Surrogate-model predictions

surrogate HSE06 predicts that the +1 state of interstitially diffusing In in rhombohedral LaAlO3 has a migration enthalpy of 1.04 eV.
estimated r2SCAN predicts that Al in interstitial configuration in charge state +3 in zinc-blende InP has a diffusion barrier of 1.46 eV.
ML-estimated HSE06 gives the Al_Zr-Si_Zr pair in monoclinic ZrO2 (P21/c) a pair binding energy at total charge -1 of 0.68 eV.
ML-predicted HSE06 gives the nearest-neighbour pair of an extra Cu atom between lattice sites and an interstitial Mn atom in wurtzite GaN an association energy for Cu_i(+1) + Mn_i(+2) → Cu_i–Mn_i(+3) of -0.42 eV.
surrogate HSE06 gives a complex of an As atom occupying a Sc site and Zn replacing a Sc atom in cubic Sc2O3 a pair binding energy (As_Sc(+2) + Zn_Sc(0) → As_Sc–Zn_Sc(+2)) of 0.6 eV.
ML-estimated HSE06 predicts that Cl on C's site next to interstitial K in 4H-SiC (P63mc) has a pair binding energy for a Fermi level at the conduction band's bottom of 1.16 eV.
estimated r2SCAN gives Lu_Nb + V_Nb complex in Nb (Im-3m) (bcc) an energy barrier for diffusion (excluding formation) of 1.12 eV.
ML-estimated HSE06 predicts that a complex of Se at a site normally held by N and Br substituting for N at nearest-neighbour separation in beta-Si3N4 (remark: shallow levels aren't counted) has a transition level above valence band (+3/+1) of 2.74 eV.
ML-HSE06 gives a nearest-neighbor pair of interstitial Cu and Sb substituting for Ga in β-Ga2O3 (C2/m) (remark: shallow levels aren't counted) a +3/+1 level below the conduction band minimum of 1.27 eV.
ML-r2SCAN predicts that the interstitial Fe atom [+2] in θ-Al2O3 has a hopping barrier for long-range diffusion of 0.58 eV.
estimated HSE06 gives the P_Si-Na_i pair in diamond cubic Si a binding energy (positive if they attract) (P_Si(+1) + Na_i(+1) → P_Si–Na_i(+2)) of -0.54 eV.
ML-predicted HSE06 predicts that an In_C substitution next to a Cu_i interstitial in cubic diamond (C) (remark: shallow levels aren't counted) has a transition level above valence band (-1/-2) of 5.22 eV.
estimated HSE06 gives the nearest-neighbour pair of F occupying one O site and a single Zr atom replacing La in hexagonal La2O3 a complex binding energy, F_O(-1) + Zr_La(-1) → F_O–Zr_La(-2) of 0.32 eV.
ML-predicted HSE06 predicts that K substituting for Zr next to the Ti-on-Hf substitution in Hf0.5Zr0.5O2 in hafnia's polar orthorhombic form, with Hf and Zr in alternate (001) planes has a binding energy (positive if they attract) (Fermi level at mid-gap) of 0.59 eV.
ML-predicted HSE06 gives C on Hf's site next to interstitial Cu in monoclinic HfO2 a Fermi-level-dependent binding energy at mid-gap of 1.63 eV.
ML-predicted HSE06 predicts that a C_i interstitial beside palladium at a silicon site in zinc-blende SiGe (an ordered alloy) has a binding energy (positive if they attract) (Fermi level at mid-gap) of 0.97 eV.